Approximate values from a learned model for materials that may not exist

ML-DFT-r2SCAN run on Rb3ZrF7 (Cm) finished: maximum thin-film energy harvesting figure of merit = 0.5 GPa
ML-r²SCAN+rVV10 and r²SCAN run on Mn4Be4SnTe6Se3 (P1) finished: maximum thin-film energy harvesting figure of merit = 0.3 GPa
ML-DFT-r2SCAN run on MgPtTeO6 (P312) finished: maximum thin-film energy harvesting figure of merit = 0.8 GPa
ML-DFT-r2SCAN run on Ca2Zn2O2TeS (Cmc2_1) finished: maximum thin-film energy harvesting figure of merit = 2.9 GPa